Surrogate-model predictions

formula	space group	system	functional	result
silicon (Si)	Fd-3m, No. 227	migration of the cadmium interstitial, diamond-cubic, 2+ charge state	surrogate DFT-HSE06	migration barrier 0.62 eV
hexagonal gallium(III) nitride	-	pair made of a manganese atom occupying a gallium lattice site and a sodium atom occupying a gallium lattice site	surrogate DFT-HSE06	binding energy (positive if they attract) (Mn_Ga(0) + Na_Ga(-1) → Mn_Ga–Na_Ga(-1)) 1.15 eV